A fitted model's guesses for real and hypothetical materials (not calculations).

Rb2Ir3O5Cl7 [C2/c], neutral Cl vacancy, Cl-rich; ML-r2SCAN meta-GGA; formation energy: 1.4 eV
dicalcium silicide [Pnma, #62], La$_{Ca}$; ML-r2SCAN with HSE06 band edges (remark: further charges may be stable); transition level above valence band (+1/0): 0.7 eV
melt-quenched amorphous Te$_{0.62}$Ag$_{0.29}$Ge$_{0.09}$; ML-r2SCAN+rVV10 (remark: a learned potential made the glass); density: 6.7 g/cm³
I222 Ag2BaSnSe4 (010) on top of I-42d ZnSiAs2 (110); ML-r2SCAN+rVV10 (remark: this method failed a lab check); work of separation: 0.6 J/m²
K2Cu2HfTe4 [C222]; ML-r2SCAN meta-GGA; estimated band gap: 1.5 eV
InAlSb (18.75% In)/InGaAs (81.25% In), (001) orientation, at the in-plane lattice constant of GaSb; ML-HSE06+SOC (remark: this method failed a lab check); electron barrier from the first layer into the second: -1.4 eV
Ca2SeS [Pmmn]; ML-r2SCAN+rVV10; mean lattice thermal conductivity with one isotope of each element at 300 K by the Boltzmann equation in r2SCAN: 11 W/(m K)
ZnSe [P63mc], (10-10) surface; ML-r2SCAN+rVV10; ionization potential: 5.9 eV
InGaThCl$_{6}$ [P-31c, #163]; ML-r2SCAN+rVV10; mean electron effective mass: 16 electron masses
LiMgRuIrSi$_{2}$ [P222$_{1}$, #17]; ML-r2SCAN meta-GGA; bulk modulus: 155 GPa
melt-quenched amorphous La$_{0.49}$Si$_{0.24}$Hf$_{0.16}$Al$_{0.11}$O$_{1.7}$; ML-r2SCAN with HSE06's shift (remark: a learned potential made the glass; this method failed a lab check); estimated Tauc gap: 5.8 eV
amorphous Mg64Si36 oxynitride with 22% N; ML-r2SCAN meta-GGA (remark: a learned potential made the glass); formation energy: -2.5 eV/atom
KTa0.5Nb0.5O3/K0.5Ag0.5NbO3 on BaGeO3(001); an ML model of a dielectric-dependent hybrid+SOC (remark: this method failed a lab check); electron barrier from the first layer into the second: -0.2 eV
Ce$_{2}$BN [Cmcm, #63]; ML-r2SCAN+rVV10; estimated band gap: 0.0 eV
melt-quenched amorphous silicon yttrium aluminum oxynitride (Si$_{0.54}$Y$_{0.33}$Al$_{0.13}$O$_{0.625}$N$_{0.764}$); ML-r2SCAN with HSE06's shift (remark: a learned potential made the glass; this method failed a lab check); estimated Tauc gap: 4.4 eV
Ba4GeBi2SbO12 [Cmc21]; ML-r2SCAN meta-GGA; estimated band gap: 0.0 eV
ZnSSe (12.5% Se)/AlPSb (6.25% Sb), (001) orientation, at the in-plane lattice constant of ZnS; ML-HSE06+SOC (remark: this method failed a lab check); electron barrier from the first layer into the second: -0.6 eV
fluorite-type NiSi$_{2}$(111)/antifluorite K$_{2}$S(111) contact; ML-r2SCAN+rVV10 with HSE06 band edges (remark: this method failed a lab check); electron barrier: 1.9 eV
MgGe$_{2}$O$_{5}$ [Cmcm, #63], V$_{Ge}$; ML-HSE06 hybrid DFT (remark: further charges may be stable); transition level above valence band (0/-1): 2.3 eV
potassium tetrafluorogallate [P2$_{1}$/m, #11], temp. 300 K; ML-r2SCAN meta-GGA; isotopically pure lattice thermal conductivity: 1.9 W/(m K)
monolayer ZrNCl on In(001); ML-r2SCAN+rVV10 with HSE06 band edges (remark: this method failed a lab check); electron barrier: 0.2 eV
AlGaAs (43.75% Al)/CdMgS (62.5% Cd), (001) orientation, at the in-plane lattice constant of GaAs; ML-HSE06+SOC (remark: this method failed a lab check); electron barrier from the first layer into the second: -0.7 eV
FrCuInF$_{6}$ [Imma, #74]; ML-r2SCAN meta-GGA; hole mass: 8 m_e
LaNdO$_{3}$ [R3c, #161]; ML-r2SCAN meta-GGA; formation energy: -3.6 eV per atom